compound	theory	remark	work of separation W_sep [J/m^2]
TaFeTe4 bilayer	ML-r2SCAN+rVV10	this method failed a lab check	0.36
NiC4N2H8O4 bilayer	ML-r2SCAN+rVV10	this method failed a lab check	0.55
bilayer CaB2Te6	ML-r2SCAN+rVV10	this method failed a lab check	0.30
ZrTeSe bilayer	ML-r2SCAN+rVV10	this method failed a lab check	0.29
Nb2AgSe4 bilayer	ML-r2SCAN+rVV10	this method failed a lab check	0.41
bilayer CuSe	ML-r2SCAN+rVV10	this method failed a lab check	0.37
bilayer GaGeTe	ML-r2SCAN+rVV10	this method failed a lab check	0.25
ZrGeTe4 bilayer	ML-r2SCAN+rVV10	this method failed a lab check	0.35
Nb2PdS2 bilayer	ML-r2SCAN+rVV10	this method failed a lab check	0.45
Ta2Pd3Te5 bilayer	ML-r2SCAN+rVV10	this method failed a lab check	0.35
bilayer NiC2N2Se2	ML-r2SCAN+rVV10	this method failed a lab check	0.23
bilayer SnBi2S4	ML-r2SCAN+rVV10	this method failed a lab check	0.28
bilayer HfSe3	ML-r2SCAN+rVV10	this method failed a lab check	0.34
Cu3S2O6Br2 bilayer	ML-r2SCAN+rVV10	this method failed a lab check	0.25
BiPtS3 bilayer	ML-r2SCAN+rVV10	this method failed a lab check	0.41
V2Se bilayer	ML-r2SCAN+rVV10	this method failed a lab check	0.49
CrTaS4 bilayer	ML-r2SCAN+rVV10	this method failed a lab check	0.32
bilayer Ac3Cl4	ML-r2SCAN+rVV10	this method failed a lab check	0.24
InTeBr bilayer	ML-r2SCAN+rVV10	this method failed a lab check	0.20
NiHBr bilayer	ML-r2SCAN+rVV10	this method failed a lab check	0.25
NaTi2O4(OH) bilayer	ML-r2SCAN+rVV10	this method failed a lab check	0.50
SbTeO4(OH) bilayer	ML-r2SCAN+rVV10	this method failed a lab check	0.43
bilayer Ni2AsTe2	ML-r2SCAN+rVV10	this method failed a lab check	0.38
NbO2I bilayer	ML-r2SCAN+rVV10	this method failed a lab check	0.27
bilayer ZrBr	ML-r2SCAN+rVV10	this method failed a lab check	0.28
CrGe2 bilayer	ML-r2SCAN+rVV10	this method failed a lab check	0.42
bilayer WCu2Se4	ML-r2SCAN+rVV10	this method failed a lab check	0.31
bilayer PdAsS	ML-r2SCAN+rVV10	this method failed a lab check	0.46
RuNBr bilayer	ML-r2SCAN+rVV10	this method failed a lab check	0.29
Nb3SI7 bilayer	ML-r2SCAN+rVV10	this method failed a lab check	0.26
MnO bilayer	ML-r2SCAN+rVV10	this method failed a lab check	0.43